Estimates, from a fitted model

For each compound: ML-estimated electron affinity [eV]; ML-estimated electronic dielectric constant; ML-estimated Debye temperature [K]
Al2P4Sr3 2.59 7.3 330
Hf6K3N14Sb3 1.62 6.1 370
CH5N2SnCl3 3.41 3.11 200
I0.08N1.92O5 4.87 2.92 260
HoTe12 4.42 22.4 160
AsH5CI3N2 3.84 3.98 150
O9Ru2Sm2Sr2 3.41 5.8 410
Cl3FH6OSn 2.62 2.66 180